crystalline ScZrN2 on amorphous ZrO2 with 7 O/nm² between them; ML-r2SCAN (remark: a learned potential made the glass; this method failed a lab check); effective work function 3.62 eV
FeMo/a-SiO2; ML-r2SCAN (remark: a learned potential made the glass; this method failed a lab check); effective work function 4.11 eV
crystalline Ta3NbC4 on amorphous Al2O3 with 4.5 O/nm² between them; ML-r2SCAN (remark: a learned potential made the glass; this method failed a lab check); effective work function 4.15 eV
MoAg/a-HfSiO4; ML-r2SCAN (remark: a learned potential made the glass; this method failed a lab check); effective work function 4.08 eV
LuMo/a-HfO2, interfacial oxygen 4.5 nm⁻²; ML-r2SCAN (remark: a learned potential made the glass; this method failed a lab check); effective work function 3.42 eV
crystalline Nb3Zn/a-Al2O3; ML-r2SCAN (remark: a learned potential made the glass; this method failed a lab check); effective work function 3.96 eV
Sb3Be on amorphous Al2O3; ML-r2SCAN (remark: a learned potential made the glass; this method failed a lab check); effective work function 4.13 eV
Pt3Ni/a-HfSiO4, interfacial oxygen 4.5 nm⁻²; ML-r2SCAN (remark: a learned potential made the glass; this method failed a lab check); effective work function 6.08 eV
crystalline SiTa/a-ZrO2; ML-r2SCAN (remark: a learned potential made the glass; this method failed a lab check); effective work function 3.92 eV
largely disordered LaRe/a-HfO2; ML-r2SCAN (remark: a learned potential made the glass; this method failed a lab check); effective work function 3.34 eV
crystalline Zr3WC4/a-HfO2; ML-r2SCAN (remark: a learned potential made the glass; this method failed a lab check); effective work function 4.03 eV
SrCo/a-HfO2; ML-r2SCAN (remark: a learned potential made the glass; this method failed a lab check); effective work function 3.26 eV
V3Ca on amorphous HfO2; ML-r2SCAN (remark: a learned potential made the glass; this method failed a lab check); effective work function 3.27 eV
crystalline Ta3TiN4/a-Al2O3, interfacial oxygen 7 nm⁻²; ML-r2SCAN (remark: a learned potential made the glass; this method failed a lab check); effective work function 5.65 eV
GaNi on amorphous HfO2; ML-r2SCAN (remark: a learned potential made the glass; this method failed a lab check); effective work function 4.00 eV
largely disordered NiPb/a-SiO2; ML-r2SCAN (remark: a learned potential made the glass; this method failed a lab check); effective work function 3.90 eV
Hf3Sb/a-HfO2, interfacial oxygen 7 nm⁻²; ML-r2SCAN (remark: a learned potential made the glass; this method failed a lab check); effective work function 3.54 eV
Pt3Ag/a-HfO2, interfacial oxygen 2 nm⁻²; ML-r2SCAN (remark: a learned potential made the glass; this method failed a lab check); effective work function 5.42 eV
largely disordered Al3Pt/a-HfO2; ML-r2SCAN (remark: a learned potential made the glass; this method failed a lab check); effective work function 3.47 eV
La3Ni/a-HfO2, interfacial oxygen 7 nm⁻²; ML-r2SCAN (remark: a learned potential made the glass; this method failed a lab check); effective work function 3.34 eV
Ta3Y/a-Al2O3; ML-r2SCAN (remark: a learned potential made the glass; this method failed a lab check); effective work function 3.45 eV
Be3Tl/a-HfO2; ML-r2SCAN (remark: a learned potential made the glass; this method failed a lab check); effective work function 3.47 eV
Pt3Cu/a-SiO2; ML-r2SCAN (remark: a learned potential made the glass; this method failed a lab check); effective work function 4.94 eV
BaCr/a-Al2O3; ML-r2SCAN (remark: a learned potential made the glass; this method failed a lab check); effective work function 3.31 eV
Fe3Mo/a-HfO2; ML-r2SCAN (remark: a learned potential made the glass; this method failed a lab check); effective work function 4.09 eV
BaLa/a-Al2O3; ML-r2SCAN (remark: a learned potential made the glass; this method failed a lab check); effective work function 3.28 eV
crystalline Lu3WZr4 on amorphous Al2O3; ML-r2SCAN (remark: a learned potential made the glass; this method failed a lab check); effective work function 3.47 eV
crystalline Mo3W/a-ZrO2; ML-r2SCAN (remark: a learned potential made the glass; this method failed a lab check); effective work function 3.97 eV
Rh3Ta/a-SiO2; ML-r2SCAN (remark: a learned potential made the glass; this method failed a lab check); effective work function 4.40 eV
BaMg/a-HfO2; ML-r2SCAN (remark: a learned potential made the glass; this method failed a lab check); effective work function 3.22 eV
Sb3Sr/a-ZrO2; ML-r2SCAN (remark: a learned potential made the glass; this method failed a lab check); effective work function 3.83 eV
crystalline Zr3Mo/a-Al2O3; ML-r2SCAN (remark: a learned potential made the glass; this method failed a lab check); effective work function 3.63 eV